A fitted model's guesses for known or invented materials (not calculations).

According to ML-r2SCAN meta-GGA, ZrLiScS₄ (space group Imma) has an effective electron mass in the c direction of 0.79 m_0. According to ML-r²SCAN+rVV10, HgNa₄P₂ (space group R3̄m) has an effective electron mass in the c direction of 0.42 m_0. At the ML-r2SCAN meta-GGA level, In(IO₃)₃ (indium iodate) (space group P6₃) shows an effective electron mass in the c direction of 1.10 m_0. At the ML-r²SCAN+U level, TbGe3Bi3O12 (space group P63/mmc) shows an effective electron mass in the c direction of 0.85 m_0. At the ML-r2SCAN meta-GGA level, Sr3SeF3 (space group R-3) shows an effective electron mass in the c direction of 1.34 m_0. At the ML-r2SCAN meta-GGA level, SrAlPO (space group P63mc) shows an effective electron mass in the c direction of 1.51 m_0. At the ML-r²SCAN+rVV10 level, SrSeHBr (space group P6₃mc) shows an effective electron mass in the c direction of 0.49 m_0. According to ML-r2SCAN meta-GGA, V₂CdMg₂O₈ (space group Cmce) has an effective electron mass in the c direction of 6.2 m_0. According to ML-r2SCAN meta-GGA, Mg₂KCs₃H₈ (space group P3̄m1) has an effective electron mass in the c direction of 0.79 m_0. According to ML-r2SCAN meta-GGA, MgHTe (space group C2/m) has an effective electron mass in the c direction of 1.00 m_0. According to ML-r2SCAN meta-GGA, CaVO3Br (space group Pnma) has an effective electron mass in the c direction of 6.1 m_0. At the ML-r2SCAN meta-GGA level, BaGa2O4 (space group P63) shows an effective electron mass in the c direction of 0.39 m_0.